Estimates, from a fitted model

Columns: ML-estimated highest zone-center phonon frequency [cm-1]; ML-estimated heat of formation [eV/atom]; ML-estimated bulk modulus [GPa]
K₀.₁Ba₁.₉MnAg₁.₈₆S₂O₂ (#139): 469 -1.73 65
La₁.₈₄Co₀.₁₆MnNiO₆Pb₀.₁ (#14): 656 -2.72 156
K₂PdBr₆ (potassium hexabromopalladate(IV)): 258 -1.12 16.2
CuSrSiO₄: 995 -2.63 94
CuAsZn2: 234 -0.14 75
Ni₂Tm₂CaSb₂As₂: 247 -0.96 83
Pt2N: 579 0.30 262
GaCsO₂: 734 -2.12 69